Estimates, from a fitted model

Columns: ML-estimated work function [eV]; ML-estimated characteristic Debye temperature [K]; ML-estimated room-temperature thermal conductivity [W/(m K)]
La0.81Sr0.19B6, 2.52, 760, 68
ZrNi2.5Pt0.5, 4.66, 390, 13.2
Cs(NH3)NH2, 3.35, 240, 1.71
Mg5Sn2 (Ibam, no. 72), 3.86, 330, 5.9
Zn2O, 4.63, 290, 8.3
CsGd, 1.87, 89, 1.92
Si0.81Ge0.19 (Fd-3m, no. 227), 4.96, 540, 57
BiTeF, 5.20, 150, 1.08
P0.98Te0.02, 4.64, 310, 9.7
InSnTe, 4.47, 160, 5.3
YbSi13, 4.50, 480, 11.7
NdSb6, 4.31, 190, 8.5
SnPbC2, 4.42, 290, 20.9
Os0.94Ir0.06, 5.20, 470, 81
LiCSO, 5.01, 330, 2.76
ScAs2, 4.49, 360, 12.4
NaMg0.8Ca0.2Cl3, 4.59, 290, 1.23
Gd2Ni5 (P2_1/c, no. 14), 3.62, 280, 17.7
Cs3Ge4Au0.96Zn0.04, 2.68, 150, 0.67
TaSi0.0795C0.9145, 4.34, 540, 25.7
Mn3Al4 (Immm, no. 71), 4.28, 500, 11.9
SmZn6, 4.19, 350, 25.4
CdH3C4O2N3, 5.26, 250, 1.99
Li2PdC4N4, 4.98, 230, 3.29
MgB6, 4.12, 1100, 22.2
BaPrAuSe3, 4.24, 190, 0.85
NiO2, 7.60, 470, 61
CdH4O3SBrN3, 5.08, 240, 0.94
AlS, 5.64, 320, 11.6
ZrSe0.29S1.71, 5.30, 270, 4.99
PbBi0.76Si1.24Pt4, 4.51, 180, 8.1
Pr4SiO4, 2.86, 340, 2.30